Estimates for ideal, clean interfaces

L12 ScRh3(100)/hexagonal Ti3Se4(10-10) interface | estimated r²SCAN+rVV10 | work of separation 2.56 J/m²
hexagonal Ru(10-10)/orthorhombic MgGeN2(100) interface | estimated r²SCAN+rVV10 (remark: this method failed a lab check: work of separation) | work of separation 2.79 J/m²
P6/mmm SrPd5(11-21) on R-3c Ni3C(01-12) | estimated r²SCAN+rVV10 | work of separation 3.54 J/m²
orthorhombic GeSe(001)/cubic GaSb(110) interface | estimated r²SCAN+rVV10 | work of separation 0.42 J/m²
orthorhombic Ti6Ge5(010)/fluorite-type NiSi2(110) interface | estimated r²SCAN+rVV10 | work of separation 2.49 J/m²
P4/nmm ZrSiS(001) on Cmcm ScGe(001) | estimated r²SCAN+rVV10 | work of separation 1.02 J/m²
CrB-type TaB(001)/tetragonal La2O2Te(101) interface | estimated r²SCAN+rVV10 (remark: this method failed a lab check: work of separation) | work of separation 1.44 J/m²
tetragonal NbPd3(112)/hexagonal C(0001) interface | estimated r²SCAN+rVV10 | work of separation 0.68 J/m²